Estimates for ideal, clean interfaces

ML-predicted r2SCAN+rVV10 run on film of orthorhombic PdF4 (110) on rhombohedral MgPSe3 (0001) finished: work of interfacial separation = 0.5 J/m2